# Output of a DFT surrogate for possibly hypothetical materials (not simulated directly)

* Ru4FeSc5 (No. 123): ML-r2SCAN incompressibility 131 GPa
* amorphous Bi2O3 on InGaAs2: ML-r2SCAN with hybrid band edges (remark: a learned potential made the glass; this method failed a lab check) electron tunneling barrier 1.14 eV
* a-Ge11Si24Sn5Te60: ML-r2SCAN+rVV10 (remark: a learned potential made the glass) density 4.74 g/cc
* Sr0.5Pb0.5Zr0.75Hf0.25O3/Ag0.5K0.5NbO3 heterojunction on Sr0.5Ca0.5ZrO3(001): an ML model of a dielectric-dependent hybrid+SOC (remark: this method failed a lab check) band offset VBM(Sr0.5Pb0.5Zr0.75Hf0.25O3) − VBM(K0.5Ag0.5NbO3) 0.45 eV